# Machine-learning estimates for possibly hypothetical materials

At the ML-r2SCAN+rVV10 level, GeNI (space group #166) (calculated at 300 K) shows a frequency at 90% cumulative lattice thermal conductivity of 141 cm^-1.